| Formula | Space group | System | Method | Remark | Result |
|---|---|---|---|---|---|
| KSeCN | #62 | C monovacancy (VC) | ML-r2SCAN+rVV10 with HSE06 band edges | further charges may be stable | acceptor ionization energy (0/-) 3.13 eV |
| NaTaO3/LaLuO3 on La0.5Bi0.5ScO3(001) | - | - | an ML model of a dielectric-dependent hybrid + SOC | this method failed a lab check | conduction-band edge of the second layer above that of the first layer 2.98 eV |